Surrogate-model predictions

- 4H-SiC, Ga-for-C substitution complexed with a Si-site vacancy (Ga_C–V_Si): estimated DFT-HSE06 (remark: shallow levels aren't counted) transition level above valence band (+2/+1) 0.06 eV
- Si, Ge at a substitutional site complexed with O at a substitutional site (Ge_Si–O_Si): estimated DFT-HSE06 (remark: shallow levels aren't counted) transition level above valence band (+2/+1) 0.15 eV
- HfO2 (Pca21, no. 29), Ti-for-Hf substitution complexed with a W-for-Hf substitution (Ti_Hf–W_Hf): ML-predicted DFT-HSE06 (remark: shallow levels aren't counted) transition level above valence band (-5/-6) 5.78 eV
- α-Al2O3 (R-3c, no. 167), Nb-for-Al substitution complexed with interstitial Cl (Nb_Al–Cl_i): ML-DFT-HSE06 (remark: shallow levels aren't counted) transition level above valence band (+1/0) 4.42 eV